compound & space group & method & bulk modulus B [GPa] \\
\hline
Hf$_2$Zr$_4$Sc$_3$VGa & Immm & ML-DFT (r2SCAN) & 86 \\